ML estimates:

| Formula | Symmetry | Case | Functional | Remark | Result |
|---|---|---|---|---|---|
| amorphous Ge26As10Si5Se38S21 | - | - | an ML model of a learned potential | - | density 3.68 g/cm³ |
| ScC<sub>2</sub>Zn | F-43m, no. 216 | - | ML-r2SCAN | - | bulk modulus 146 GPa |
| V<sub>7</sub>TaLi<sub>8</sub>O<sub>24</sub> | R3, no. 146 | lithium vacancy hopping, ion charge: 1, path: the easiest | ML-HSE06 on a learned potential's paths | - | migration barrier 0.93 eV |
| LaMg2Ga4 | Immm | - | ML-r2SCAN | - | bulk modulus 61 GPa |
| ZnO(000-1) covered by ZrZn<sub>2</sub> | - | - | ML-r2SCAN | - | interface energy -1.60 J/m² |
| In(101)/CaTiO<sub>3</sub>(001) (orthorhombic perovskite structure) interface | - | - | ML-r²SCAN+rVV10 with HSE06 band edges | - | electron barrier 0.15 eV |
| Bi(0001)/Y<sub>2</sub>SiO<sub>5</sub>(001) (X2 oxyorthosilicate structure) interface | - | - | ML-r²SCAN+rVV10 with HSE06 band edges | - | electron barrier 3.65 eV |
| 3C-SiC(001) covered by HfGa<sub>3</sub> | - | - | ML-r2SCAN | - | interface energy 2.11 J/m² |
| β-Al<sub>0.25</sub>In<sub>0.25</sub>Ga<sub>1.5</sub>O<sub>3</sub>/β-In<sub>0.25</sub>Ga<sub>1.75</sub>O<sub>3</sub> heterostructure on a (010) β-Al<sub>0.25</sub>In<sub>0.5</sub>Ga<sub>1.25</sub>O<sub>3</sub> substrate | - | - | an ML model of a dielectric-dependent hybrid with spin–orbit coupling | this method failed a lab check | hole barrier from the first layer into the second 0.05 eV |
| K<sub>0.5</sub>Na<sub>0.5</sub>NbO<sub>3</sub>/SrSn<sub>0.5</sub>Ti<sub>0.5</sub>O<sub>3</sub> heterostructure on a (001) SrTiO<sub>3</sub> substrate | - | - | an ML model of a dielectric-dependent hybrid with spin–orbit coupling | this method failed a lab check | electron barrier from the first layer into the second 1.94 eV |
| AlCu<sub>3</sub>O<sub>6</sub> | Pmma, no. 51 | at 300 K | ML-r²SCAN+U | - | isotopically pure lattice thermal conductivity 20.4 W/(m K) |
| monolayer PdS<sub>2</sub> contacted by Ir(100) | - | - | ML-r²SCAN+rVV10 with HSE06 band edges | this method failed a lab check | electron barrier 0.75 eV |
| GaInZn<sub>3</sub>N<sub>4</sub> | R3m, no. 160 | - | ML-r2SCAN | - | formation energy -0.14 eV per atom |
| H<sub>30</sub>C<sub>26</sub>Br<sub>2</sub>N<sub>3</sub>Cl | P-1, no. 2 | - | ML-r²SCAN+rVV10 | - | formation energy -0.07 eV per atom |
| Y2Zn4ThO4Se5 | P-4m2 | (110) surface | ML-r2SCAN | - | surface energy 0.73 J/m² |
| CaEuB12S8N8 | C2 | - | ML-HSE06 | - | formation energy -1.17 eV per atom |